This document contains no calculations or measurements, only machine-learned estimates of what each named method would give. Some random noise has been added.

ML-predicted HSE06 predicts the pair binding strength (energy by which the neutral pair lies below its separate neutral constituents) for a single Zn interstitial as a nearest neighbour of a single Zr interstitial in SiGe (F-43m) to be about 1.11 eV.
For the Br_C substitutional defect and a single Sc interstitial side by side in 4H-SiC, ML-predicted HSE06 gives the pair binding energy (energy of the isolated neutral defects minus that of the neutral pair) as -0.1 eV.
The value we adopt for the ML-predicted HSE06 binding energy of an interstitial S atom in the first coordination shell of As occupying one Sn site in rutile SnO2 (remark: all defects neutral) is 2.1 eV.
The short answer is that the ML-predicted r2SCAN interfacial segregation energy (energy at the preferred interface site, taking the semiconductor interior as zero) for interstitial Mn at the interface that Si(111) forms with VGe2 (remark: an idealized interface) is -2.19 eV.
